Approximate values from a learned model for known or invented materials (not first-principles results).

CePbRa2O6 in #148 by ML-r²SCAN shifted to the HSE06 gap => direct absorption coefficient at 589 nm 0.0 per μm
Sn2TeS6 in #15 by ML-r²SCAN+rVV10 shifted to the HSE06 gap => direct absorption coefficient at 589 nm 1.8 per μm
LaNaCs2As2 in #72 by ML-r²SCAN+rVV10 shifted to the HSE06 gap => direct absorption coefficient at 589 nm 1.3 per μm
AlScHgS4 in #74 by ML-r²SCAN shifted to the HSE06 gap => direct absorption coefficient at 589 nm 1.9 per μm
Hg2As2O7 in #227 by ML-r²SCAN shifted to the HSE06 gap => direct absorption coefficient at 589 nm 0.2 per μm
O10H7BrN2 in #14 by ML-r²SCAN+rVV10 shifted to the HSE06 gap => direct absorption coefficient at 589 nm 0.0 per μm
Li3PaNp2N6 in C2/m by ML-r²SCAN shifted to the HSE06 gap => direct absorption coefficient at 589 nm 2.2 per μm
Au2Ni2Hf4SrO12 in #2 by ML-r²SCAN shifted to the HSE06 gap => direct absorption coefficient at 589 nm 0.0 per μm
MoCuCsO4 in #82 by ML-r²SCAN+U shifted to the HSE06 gap => direct absorption coefficient at 589 nm 0.0 per μm
Ti2MgHf2O9 in #166 by ML-r²SCAN shifted to the HSE06 gap => direct absorption coefficient at 589 nm 0.0 per μm
La4As2Se3 in C2/c by ML-r²SCAN+rVV10 shifted to the HSE06 gap => direct absorption coefficient at 589 nm 11.3 per μm
YBiO3 in #62 by ML-r²SCAN shifted to the HSE06 gap => direct absorption coefficient at 589 nm 0.0 per μm
Cs2SiN2 in #72 by ML-r²SCAN shifted to the HSE06 gap => direct absorption coefficient at 589 nm 0.0 per μm
La6TeO12 in #148 by ML-r²SCAN shifted to the HSE06 gap => direct absorption coefficient at 589 nm 0.0 per μm
Ag2LiKCl4 in #23 by ML-r²SCAN+rVV10 shifted to the HSE06 gap => direct absorption coefficient at 589 nm 0.0 per μm
AlGaZn4As2Se4 in #25 by ML-r²SCAN shifted to the HSE06 gap+SOC => direct absorption coefficient at 589 nm 1.2 per μm